About these data: all values are estimated by a machine-learned model of the named method and are neither calculated nor measured. Some random noise has been added.

[surrogate r2SCAN] The interfacial work of separation (both surfaces relaxed, impurity retained by the one that binds it more strongly) for an interface holding chlorine at 0.44 monolayer coverage between Au(111) and KCl(001) (remark: not checked against measurements) is 0.1 J m⁻².
Going by surrogate r2SCAN, the segregation energy per dopant atom for the Ti2In5 (relaxed from COD 7222709)/Si(111) heterointerface hosting an extra hydrogen atom between lattice sites (remark: an idealized interface) should be -1.6 eV.
The relaxed film-substrate work of separation obtained with surrogate r2SCAN for Ag(001) on Ta-terminated ε-TaN-structured TaN(0001) with 13.7 atoms/nm² of phosphorus trapped beneath the film (remark: not checked against measurements) is 0.9 J m⁻².
Using surrogate r²SCAN+rVV10, we find that the relaxed separation work (lower of the values for leaving the impurity on the film or on the substrate) for RuO2(100) coated with Pd(001), with 10.8 atoms/nm² of oxygen at the boundary (remark: this method has passed no lab check, and failed one on pairs that react) is about 1.5 J m⁻².
This section concerns In(101) on rock salt-structured TaN(110) with boron impurities at 4.6e14 cm⁻² between them (remark: not checked against measurements), whose relaxed separation work in surrogate r2SCAN is 1.6 J m⁻².
Turning to the Co_i–Si_O complex in antiferrodistortive SrTiO3, the surrogate HSE06 association energy for neutral defects (positive means attraction) amounts to 3.0 eV.
[surrogate r²SCAN+rVV10] The work of separation (relaxed separated slabs minus the joined interface, per unit area, with the impurity on its preferred side) for RuAl(110) on Re-terminated ReB2(0001) with chlorine at a coverage of 0.19 ML between them (remark: this method has passed no lab check, and failed one on pairs that react) is 1.86 J m⁻².
The predicted association energy (isolated defects minus complex) for neutral defects for H on Si's site next to Sb on Ge's site in zinc-blende SiGe (F-43m, an ordered alloy), using surrogate HSE06, is 1.6 eV.
The surrogate r2SCAN value of the energy of segregation (dopant at the optimal interface site minus dopant in the semiconductor) for the magnesium-on-Ge substitution in the interfacial region of Sb/Ge(100) (remark: an idealized interface) is -1.62 eV.
For TiN(001) bonded to baddeleyite-structured HfO2(111) with 12.3 atoms of oxygen per square nanometre in between (remark: not checked against measurements), we find the surrogate r2SCAN work of separation after relaxation to be 0.7 J m⁻².
The surrogate HSE06 functional places the association energy (energy released on pairing) for neutral defects for a C–Br defect pair (C_Ga–Br_Sb) in GaSb (gallium antimonide) at about 1.1 eV.
As for a pair made of Ru in an interstitial position and Li in an interstitial position in rutile TiO2, the complex binding energy (neutral defects, positive if bound) with surrogate HSE06 comes out at 0.32 eV.
The value we adopt for the surrogate HSE06 binding energy of the added interstitial of diamond cubic Si (Fd-3m) containing one sulfur atom in an interstitial position attached to a monovacancy with one Sn substituted in its first shell (remark: all defects neutral) is 4.0 eV.
The surrogate HSE06 value of the binding energy Eb (positive = bound) for neutral defects for a pair made of a cobalt dopant on a germanium site and a vanadium dopant on a germanium site in zinc blende SiGe (alloy with ordered site occupancy) is 1.3 eV.
